A fitted model's guesses for possibly hypothetical materials (not first-principles results)

rhombohedral PbAs2S4 [R-3m] by ML-r2SCAN+rVV10 → mean phonon frequency 160 cm-1